Estimated by a model fitted to DFT

compound, theory, remark, result
δ-Ni₂Si(100) grown on monoclinic As₂Te₃(001), ML-r²SCAN+rVV10, this method failed a lab check: work of separation, interface separation energy 1.87 J/m^2
α-Pt₂Si(112) grown on cubic V₃Sb(110), ML-r²SCAN+rVV10, -, interface separation energy 4.85 J/m^2
Fm-3m ThN(111) on Fm-3m KBr(100), ML-r²SCAN+rVV10, this method failed a lab check: work of separation, interface separation energy 0.3 J/m^2
Os(0001)/β-NaFeO2-structured LiGaO₂(100), ML-r²SCAN+rVV10, this method failed a lab check: a work of adhesion's change between two substrates, work of interfacial separation per unit area 2.02 J/m^2
Hf(0001)/fluorite-structured CaF₂(110), ML-r²SCAN+rVV10, this method failed a lab check: a work of adhesion's change between two substrates, work of interfacial separation per unit area 0.97 J/m^2
hexagonal NiSb(101̄0) grown on orthorhombic CaAg(010), ML-r²SCAN+rVV10, -, interface separation energy 1.83 J/m^2
P21 HfZrO4(001) [ferroelectric hafnia (100)] on R-3m BaGeF6(10-10), ML-r²SCAN+rVV10, -, interface separation energy 0.59 J/m^2
hexagonal ZnO(101̄0) grown on rhombohedral NaNO₃(101̄4), ML-r²SCAN+rVV10, -, interface separation energy 0.81 J/m^2